# Estimates from a network trained on simulations for materials that may not exist

## V<sub>5</sub>W<sub>3</sub>Se<sub>14</sub> (R3, no. 146)
ML-r²SCAN results
ω<sub>p</sub>,min: 0.21 eV

## CaMnGe<sub>2</sub>O<sub>7</sub> (P1, no. 1)
ML-r²SCAN+U shifted to the HSE06 gap results
absorption threshold for vertical transitions at α = 10 μm⁻¹: 3.77 eV

## Cs<sub>4</sub>Y<sub>3</sub>GeH<sub>12</sub>Br<sub>3</sub> (C2/c, no. 15)
ML-r²SCAN+rVV10 results
energy separation between the two lowest conduction bands: 0.19 eV

## Cr(110) on B-ended MgB2(0001) (aluminium diboride structure)
ML-r²SCAN+rVV10 results
metal–substrate distance: 1.64 angstrom

## Ca2MnTeO6 (P21/c)
ML-r²SCAN+U results
Curie–Weiss θ: -48 K

## ZrTa<sub>2</sub>Te<sub>6</sub> (C2/m, no. 12)
ML-r²SCAN results
width of the hyperbolic region: 0.020 eV

## Ta<sub>4</sub>SnGe<sub>3</sub>Te<sub>5</sub> (Pnma, no. 62)
ML-r²SCAN results
reflectance at the local minimum of the reflection spectrum: 40.0 %

## amorphous molybdenum-hydrogen (88 at.% Mo and 12 at.% H, ρ = 3.464 g/cm³)
ML-r²SCAN+rVV10 results
remark: a learned potential made the glass
mean bond length: 2.235 angstrom